{"compound": "melt-quenched amorphous Si0.79Sn0.21O1.063N0.624", "method": "ML-r2SCAN+rVV10", "remark": "a learned potential made the glass", "mass per unit volume [g/cm^3]": 3.49}
{"compound": "crystalline Hf3AlC4/a-Al2O3 stack, with 7 O/nm² at the interface", "method": "ML-r2SCAN", "remark": "a learned potential made the glass; this method failed a lab check", "gate electrode EWF [eV]": 4.18}
{"compound": "Cu2Ag2Zn3", "space_group": "C2/m", "system": "(10-1) surface", "method": "ML-r2SCAN", "surface energy [J/m²]": 1.13}
{"compound": "Al2In4Te4S5", "space_group": "P21/m", "method": "ML-GW (G0W0@HSE06)", "predicted E_gap [eV]": 2.15}
{"compound": "interface of Ge0.875Si0.125 with In0.25Al0.4375Ga0.3125As0.8125P0.1875, strained to InP (001)", "method": "ML-HSE06 + spin-orbit coupling", "remark": "this method failed a lab check", "conduction band discontinuity ΔEc (positive if higher in the second layer) [eV]": 0.39}
{"compound": "Bi4SnLa14As12", "space_group": "#166", "method": "ML-r2SCAN", "elastic shear modulus [GPa]": 34.2}
{"compound": "Sc5Li5Te3Se3S2O2", "space_group": "#156", "method": "ML-r2SCAN+rVV10", "static k value": 19.4}
{"compound": "Pr2O2S (praseodymium oxysulfide)", "space_group": "#194", "method": "ML-r2SCAN+rVV10", "compression modulus [GPa]": 115}